A fitted model's guesses for real and hypothetical materials:

[an ML model of a dielectric-dependent hybrid+SOC] AgTaO3/K0.5Ag0.5Ta0.25Nb0.75O3 heterostructure, (001) orientation, at the in-plane lattice constant of SrTiO3 (remark: this method failed a lab check): electron barrier from the first layer into the second = -0.7 eV
[an ML model of a dielectric-dependent hybrid+SOC] PbHfO3/BiSc0.25In0.75O3 heterostructure, (001) orientation, at the in-plane lattice constant of NaNbO3 (remark: this method failed a lab check): electron barrier from the first layer into the second = 0.6 eV
[an ML model of a dielectric-dependent hybrid+SOC] β-AlGaO3/β-Al0.25In0.25Ga1.5O3 on β-Al0.5Ga1.5O3(−201) (remark: this method failed a lab check): electron barrier from the first layer into the second = -0.8 eV
[an ML model of a dielectric-dependent hybrid+SOC] CaSn0.5Ti0.5O3/KNbO3 heterostructure, (001) orientation, at the in-plane lattice constant of KTaO3 (remark: this method failed a lab check): electron barrier from the first layer into the second = -1.7 eV
[an ML model of a dielectric-dependent hybrid+SOC] β-In0.25Ga1.75O3/β-Al0.75In0.5Ga0.75O3 heterostructure, (−201) orientation, at the in-plane lattice constant of β-Al1.25In0.5Ga0.25O3 (remark: this method failed a lab check): electron barrier from the first layer into the second = 0.3 eV
[an ML model of a dielectric-dependent hybrid+SOC] AgSbO3/K0.5Na0.5NbO3 heterostructure, (001) orientation, at the in-plane lattice constant of Ca0.5Pb0.5Sn0.5Ti0.5O3 (remark: this method failed a lab check): electron barrier from the first layer into the second = 1.4 eV
[an ML model of a dielectric-dependent hybrid+SOC] β-In0.5Ga1.5O3/β-Al0.75In0.25GaO3 heterostructure, (001) orientation, at the in-plane lattice constant of β-Al0.25In0.25Ga1.5O3 (remark: this method failed a lab check): electron barrier from the first layer into the second = 0.7 eV
[an ML model of a dielectric-dependent hybrid+SOC] LaYO3/Ca0.5Pb0.5HfO3 heterostructure, (001) orientation, at the in-plane lattice constant of BiIn0.5Y0.5O3 (remark: this method failed a lab check): electron barrier from the first layer into the second = -1.7 eV
[an ML model of a dielectric-dependent hybrid+SOC] β-Ga2O3/β-Al0.25Ga1.75O3 on β-Al0.5In0.25Ga1.25O3(−201) (remark: this method failed a lab check): electron barrier from the first layer into the second = 0.2 eV
[an ML model of a dielectric-dependent hybrid+SOC] CaHfO3/Ba0.5Sr0.5Hf0.5Ge0.5O3 heterostructure, (001) orientation, at the in-plane lattice constant of SrTiO3 (remark: this method failed a lab check): electron barrier from the first layer into the second = 0.0 eV
[an ML model of a dielectric-dependent hybrid+SOC] β-Al1.5In0.5O3/β-Ga2O3 heterostructure, (−201) orientation, at the in-plane lattice constant of β-Al0.75Ga1.25O3 (remark: this method failed a lab check): electron barrier from the first layer into the second = -0.9 eV
[an ML model of a dielectric-dependent hybrid+SOC] Ba0.5Ca0.5Zr0.75Ge0.25O3/BiAl0.25Sc0.75O3 heterostructure, (001) orientation, at the in-plane lattice constant of SrTiO3 (remark: this method failed a lab check): electron barrier from the first layer into the second = -1.0 eV